Q: What does ML-r²SCAN with HSE06 band edges give for O_i in monoclinic TiFe2TcH2O8 (Cc, #9) (in the growth that favours it most) (remark: further charges may be stable)?
A: The formation energy (EF = Eg/2) is 2.15 eV.

Q: What does ML-DFT (r2SCAN) give for monoclinic Na3TaO4 (P2/c, #13)?
A: The isotropic average of the lattice thermal conductivity tensor at 300 K without isotopic disorder (phonon Boltzmann equation, r2SCAN meta-GGA) is 2.99 W/mK.